Machine-learning estimates, not calculations

Task: estimate the ML-HSE06 result for the La_Hf substitutional defect as a nearest neighbour of Na on the Hf sublattice in monoclinic HfO2 (remark: shallow levels aren't counted).
Answer: (-2/-4) level measured from the valence band maximum 2.14 eV